Neural-network predictions (not calculations)

When LaAgSi [I41md] is calculated with ML-r²SCAN, the resistivity at 300 K is 100 μΩ cm.
When Zr2Ta3Mo2C5 [C2/m] is calculated with ML-r²SCAN, the resistivity at 300 K is 37.7 μΩ cm.
We ran ML-PBEsol on Hf4O5 [Pa-3] and found that its resistivity at 300 K is 58 μΩ cm.
We ran ML-r²SCAN on HfTa3NbAs5 [Fmm2] and found that its resistivity at 300 K is 38.5 μΩ cm.